Values estimated by a neural network for possibly hypothetical materials (not first-principles results):

At the ML-DFT-r2SCAN level, GeO3Pb4S3 in Cc shows a shear elastic modulus of 12.7 GPa.
At the ML-DFT-r2SCAN level, CaGdPt intermetallic in Pnma shows a shear elastic modulus of 19.8 GPa.
At the ML-DFT-HSE06 level, the (10-11) surface of Y6MoO12 in R-3 (from the bulk band edges) shows an ionization energy of 7.17 eV.
According to ML-r2SCAN with HSE06 band edges, the interface between Zr6FeAl2 and GaAs(001) (remark: this method failed a lab check) has a barrier height Φ_Bn of 0.45 eV.
According to ML-r2SCAN with HSE06 band edges, Mg on the Al site (Mg_Al) in AlN (aluminum nitride) in P63mc (remark: further charges may be stable) has an ε(−/0) − E_v of 0.95 eV.
According to ML-r2SCAN with HSE06 band edges, the interface between TaNi2 and InGaAs2(110) (remark: this method failed a lab check) has a barrier height Φ_Bn of -0.13 eV.
At the ML-DFT-r2SCAN level, Hf3Al on amorphous HfO2 (remark: a learned potential made the glass; this method failed a lab check) shows an eWF of 3.50 eV.
According to ML-RPBE, the (110) facet of Sr6Ca9Co5 intermetallic in P42/mcm has a ΔE_S (RPBE) of -3.02 eV.
According to ML-r2SCAN+rVV10, CdIn2O4 in I-42m has a static relative permittivity of 9.5.
According to ML-r2SCAN+rVV10, SrLaAgPoSe2 in Cmcm has an estimated band-gap energy of 1.43 eV.
At the ML-RPBE level, the (101) facet of Pd3Cu4Ag intermetallic in I4/mmm shows a ΔE_O (RPBE) of 1.29 eV.
At the ML-DFT-HSE06 level, Bi3I2KO4 in Amm2 shows an estimated band-gap energy of 2.71 eV.
According to ML-r2SCAN+rVV10 with HSE06 band edges, SiC2N4(110) [Pn-3m] with a Sr(0001) [P63/mmc] overlayer (remark: this method failed a lab check) has a barrier height Φ_Bn of 1.99 eV.
At the ML-DFT-r2SCAN level, Cu2GeS2Se2Sn in Pmn21 (remark: without LO-TO splitting) shows a top zone-centre optical mode of 322 1/cm.
At the ML-r2SCAN+rVV10 with HSE06 band edges level, P-4m2 InGaAs2(100) [zincblende (110)] on I4/mmm Th2N2Te(102) shows a band offset VBM(film) − VBM(substrate) of 0.15 eV.
At the ML-r2SCAN+rVV10 level, CdP2(100) [Pna21] deposited on BaSnO3(100) [Pm-3m] (remark: this method failed a lab check) shows a work of separation (WoS) of 1.10 J m⁻².
According to ML-r2SCANh, Cs2F6O16SiW4Zn4 in P-1 has an estimated band-gap energy of 4.84 eV.
According to ML-r2SCAN+rVV10 with HSE06 band edges, Fm-3m Ca(110) on I4/mmm CaO2(001) (remark: this method failed a lab check) has a barrier height Φ_Bn of 1.65 eV.
According to ML-r2SCAN+rVV10, Bi(0001)/N-terminated MoN(11−20) (δ-MoN type) (remark: this method failed a lab check) has an interfacial cleavage energy of 0.42 J m⁻².
According to ML-DFT-r2SCAN, AlIn12Pd10Rh intermetallic in P4/mmm has a B_0 of 131 GPa.
According to ML-DFT-r2SCAN, a dilute Bi solute in Cr in Im-3m has a solution energy E_sol (elemental solute reference) of 2.97 eV.
At the ML-r2SCAN+rVV10 level, C14H20CoCuAs4O12 in P-1 shows a CBM effective mass of 14.6 m_0.
According to ML-DFT-r2SCAN, the (101) facet of scandium zirconium germanide (ScZrGe) in P4/nmm has an electron work function of 3.55 eV.
According to ML-DFT-r2SCAN, Fe5Ir3Pd12Rh18Ru2 in R3m has an estimated band-gap energy of 0.00 eV.
At the ML model of a dielectric-dependent hybrid with spin–orbit coupling level, the interface of PbSnO3 with LaScO3 on La0.5Bi0.5In0.5Y0.5O3(001) (remark: this method failed a lab check) shows a band offset VBM(first layer) − VBM(second layer) of 0.47 eV.
At the ML-DFT-r2SCAN level, Ba2SF2 in P-3m1 shows an ion-clamped dielectric constant (r²SCAN) of 3.30.
At the ML-DFT-r2SCAN level, a-Nb23Ga7Te70 (remark: a learned potential made the glass) shows a dielectric constant κ (static) of 22.7.
At the ML-r2SCAN+rVV10 level, amorphous Ge26As15Te40Se19 (remark: a learned potential made the glass) shows a density ρ of 5.02 g/cm3.
At the ML-r2SCAN with hybrid band edges level, a Ge channel with an a-Zr0.6Ga0.4O1.8 dielectric (remark: a learned potential made the glass; this method failed a lab check) shows an electron injection barrier of 1.98 eV.
According to ML-HSE06+D3, CdMgP2S6 in P-31c has an estimated band-gap energy of 3.44 eV.
At the ML-r2SCAN with HSE06 band edges level, Re on Si(001), with segregated Ti (remark: this method failed a lab check) shows a barrier height Φ_Bn of 0.53 eV.
According to ML-r2SCAN+rVV10, Fm-3m TiN(100) on Pm-3m RbMgF3(100) (remark: this method failed a lab check) has a work of separation (WoS) of 0.92 J m⁻².